Rough figures, taken from calculations and perturbed at random.

If approximate HSE06 is used for the Si₀.₇₅Ge₀.₂₅/Si(110) heterojunction with Cl incorporated interstitially at the interface (1.19 × 10¹⁴ atoms per square centimeter) (remark: the alloy is an ordered stand-in), the resulting impurity segregation energy (interface minus bulk Si₀.₇₅Ge₀.₂₅) is -0.03 eV.
Using approximate r2SCAN, we find that the impurity segregation energy (interface minus bulk In₀.₅Al₀.₅As) for a substitutional Sn impurity (Al or In site) at the In₀.₅Al₀.₅As/InP(001) interface (1.43 × 10¹⁴ atoms per square centimeter) is -0.01 eV.
In the case of P in place of Ge or Si at the interface of Si0.5Ge0.5 on Si(110) (1.19×10¹⁴ per cm²) (remark: the alloy is an ordered stand-in), the energy change on moving the impurity from bulk silicon to the interface from approximate r2SCAN is about 0.00 eV.
Approximate HSE06 impurity segregation energy (interface minus bulk Si₀.₇₅Ge₀.₂₅) for O as an interstitial at the interface of Si0.75Ge0.25 on Si(110) (1.19×10¹⁴ per cm²) (remark: the alloy is an ordered stand-in): 0.0 eV.
